Q: What does ML-r2SCAN meta-GGA give for NaSiAlO4 (space group P2221)?
A: The bulk modulus is 62 GPa.

Q: What does ML-r2SCAN meta-GGA give for amorphous SiO2/HfO2 with a mixed-oxide dipole layer (50% Hg, 50% Lu) (remark: a learned potential made the glass; this method failed a lab check; the HfO2 is largely crystalline)?
A: The threshold shift is -0.60 V.

Task: estimate the ML-r2SCAN meta-GGA result for RhZnGa (space group Pmmm).
Answer: predicted band gap 0.0 eV

Task: estimate the ML-r2SCAN and HSE06 result for LuCuB5O10 (space group Ibam).
Answer: static permittivity 7

Task: estimate the ML-r2SCAN+rVV10 with HSE06 band edges result for NaCl(100) on hexagonal ZnS(0001)B [4H polytype], coincidence cell 2.
Answer: valence offset (film less substrate) -1.6 eV

Task: estimate the ML-HSE06 hybrid DFT result for SmPNb (space group P-62m) (remark: 4f levels left out).
Answer: predicted band gap 0.0 eV

Q: What does ML-r2SCAN+rVV10 with HSE06 band edges give for RuO2(100)/RbSmS2(10-14) (remark: this method failed a lab check; 4f levels left out)?
A: The electron barrier is 2.0 eV.

Q: What does ML-r2SCAN+rVV10 with HSE06 band edges give for SrSe(100) on OsP2(101)?
A: The valence offset (film less substrate) is -1.0 eV.

Q: What does an ML model of a dielectric-dependent hybrid with spin–orbit coupling give for LaGaO3/PbZrO3 on PbTiO3(001) (remark: this method failed a lab check)?
A: The electron barrier from the first layer into the second is -1.4 eV.

Q: What does ML-HSE06 hybrid DFT give for AuInS2 (space group Pccm)?
A: The predicted band gap is 2.1 eV.

Q: What does ML-DFT (PBEsol) give for Li5Zr6NiCu24 (space group P2/m)?
A: The predicted band gap is 0.0 eV.

Q: What does ML-r2SCAN meta-GGA give for an Ag3W/a-Al2O3 gate stack (remark: a learned potential made the glass)?
A: The unrelaxed work of separation is 0.6 J/m².

Q: What does ML-r2SCAN with hybrid band edges give for amorphous Ti0.6Hf0.4O1.45N0.36 on GaN (remark: a learned potential made the glass; this method failed a lab check)?
A: The electron barrier is 0.5 eV.

Task: estimate the ML model of the study of adsorption in HSE06+D4 (starting from r2SCAN+rVV10's structures) result for the (010) FeC3O3S surface (space group P-1).
Answer: adsorption energy of H by HSE06+D4 0.6 eV

Task: estimate the ML-r2SCAN+rVV10 with HSE06 band edges result for the interface between Rh(111) and MgAl2O4(001).
Answer: electron barrier 3.6 eV

Task: estimate the ML-r2SCAN meta-GGA result for BaCu3 (space group R-3m).
Answer: bulk modulus 53 GPa